1L lead iodide/niobium disulfide interface by ML-r2SCAN+rVV10 → rigid work of separation 0.20 J/m2
1L molybdenum disulfide/cadmium (0001) interface by ML-r2SCAN+rVV10 → rigid work of separation 0.49 J/m2
1L MoSi$_2$N$_4$/titanium diselenide interface by ML-r2SCAN+rVV10 → rigid work of separation 0.29 J/m2
1L WSSe (S side down)/copper (100) interface by ML-r2SCAN+rVV10 → rigid work of separation 0.96 J/m2
1L germanium selenide/silver (110) interface by ML-r2SCAN+rVV10 → rigid work of separation 0.97 J/m2
1L bismuth selenide/niobium carbide (100) interface by ML-r2SCAN+rVV10 → rigid work of separation 0.66 J/m2
1L MoSSe (S side down)/hafnium (10$\bar{1}$0) interface by ML-r2SCAN+rVV10 → rigid work of separation 4.08 J/m2
1L zirconium nitride chloride/copper (111) interface by ML-r2SCAN+rVV10 → rigid work of separation 0.37 J/m2
1L WSSe (S side down)/ruthenium (10$\bar{1}$1) interface by ML-r2SCAN+rVV10 → rigid work of separation 1.58 J/m2
1L zirconium trisulfide/palladium (110) interface by ML-r2SCAN+rVV10 → rigid work of separation 2.25 J/m2
1L zirconium nitride chloride/iron (100) interface by ML-r2SCAN+rVV10 → rigid work of separation 0.69 J/m2
monolayer α-In2Se3 (tetrahedral In down) on Cu(111) by ML-r2SCAN+rVV10 → rigid work of separation 0.70 J/m2
1L molybdenum diselenide/titanium ditelluride interface by ML-r2SCAN+rVV10 → rigid work of separation 0.28 J/m2
1L platinum disulfide/zirconium silicon selenide interface by ML-r2SCAN+rVV10 → rigid work of separation 0.28 J/m2
1L titanium trisulfide/zinc (10$\bar{1}$0) interface by ML-r2SCAN+rVV10 → rigid work of separation 0.45 J/m2
1L WSSe (Se side down)/tin (100) interface by ML-r2SCAN+rVV10 → rigid work of separation 0.39 J/m2